Estimated by a model fitted to DFT

Calculations on orthorhombic CaAg(010)/cubic Li$_3$Sb(110) with ML-estimated r2SCAN+rVV10 (remark: this method failed a lab check: work of separation) yield a work of separation of 1 J/m².
With ML-estimated r2SCAN+rVV10, we obtain for Pnma Sb2Se3(100) on Fm-3m SrF2(110) a work of separation of 0.2 J/m².
With ML-estimated r2SCAN+rVV10, we obtain for Cmc21 K2S3(100) on Pnma Ca2Si(011) a work of separation of 1.6 J/m².
Calculations on rhombohedral B$_{13}$C$_2$(01$\bar{1}$2)/rhombohedral La$_4$Ti$_3$O$_{12}$(10$\bar{1}$4) with ML-estimated r2SCAN+rVV10 (remark: this method failed a lab check: work of separation) yield a work of separation of 1.7 J/m².
Calculations on Fm-3m TaC(100) on P4/nmm NaMgAs(001) with ML-estimated r2SCAN+rVV10 (remark: this method failed a lab check: work of separation) yield a work of separation of 0.6 J/m².
With ML-estimated r2SCAN+rVV10, we obtain for AgMg(110) deposited on LiYF$_4$(112) (remark: this method failed a lab check: a work of adhesion's change between two substrates) a work of separation of 0.5 J/m².
With ML-estimated r2SCAN+rVV10, we obtain for cubic GaP(111)A/trigonal CaZn$_2$P$_2$(0001) a work of separation of 1.1 J/m².
With ML-estimated r2SCAN+rVV10, we obtain for β′-NbRu(101)/cubic YMg(111) a work of separation of 2.8 J/m².
Calculations on tetragonal CoPt(101)/trigonal La$_2$O$_3$(0001) with ML-estimated r2SCAN+rVV10 (remark: this method failed a lab check: work of separation) yield a work of separation of 1.1 J/m².
With ML-estimated r2SCAN+rVV10, we obtain for Pm-3m Pd3Sn(100) on Pmmn Cu3Al(021) a work of separation of 3.4 J/m².
With ML-estimated r2SCAN+rVV10, we obtain for RuAl(110) deposited on β-silicon nitride-type Si$_3$N$_4$(0001) (remark: this method failed its lab check) a work of separation of 2.5 J/m².
Calculations on hexagonal BaAgP(10$\bar{1}$0)/cubic AgBr(100) with ML-estimated r2SCAN+rVV10 yield a work of separation of 0.9 J/m².